Approximate values from a learned model for known or invented materials (not calculations).

[ML-DFT (r2SCAN)] largely disordered Ir₃Ni on top of a-SiO₂ (remark: a learned potential made the glass; this method failed a lab check): effective work function = 4.97 eV
[ML-DFT (r2SCAN)] crystalline NbTaC₂ on top of a-SiO₂ (remark: a learned potential made the glass; this method failed a lab check): effective work function = 4.00 eV
[ML-DFT (r2SCAN)] Nb₃Y on top of a-ZrO₂, with 4.5 O/nm² at the interface (remark: a learned potential made the glass; this method failed a lab check): effective work function = 3.57 eV
[ML-DFT (r2SCAN)] largely disordered CdPt on top of a-ZrO₂ (remark: a learned potential made the glass; this method failed a lab check): effective work function = 4.44 eV
[ML-DFT (r2SCAN)] In₃Hf on top of a-ZrO₂ (remark: a learned potential made the glass; this method failed a lab check): effective work function = 3.92 eV
[ML-DFT (r2SCAN)] crystalline MoTiN₂ on top of a-ZrO₂, with 4.5 O/nm² at the interface (remark: a learned potential made the glass; this method failed a lab check): effective work function = 5.01 eV
[ML-DFT (r2SCAN)] largely disordered Lu₃Ni on top of a-HfO₂, with 4.5 O/nm² at the interface (remark: a learned potential made the glass; this method failed a lab check): effective work function = 3.39 eV
[ML-DFT (r2SCAN)] PbZr on top of a-Al₂O₃ (remark: a learned potential made the glass; this method failed a lab check): effective work function = 4.05 eV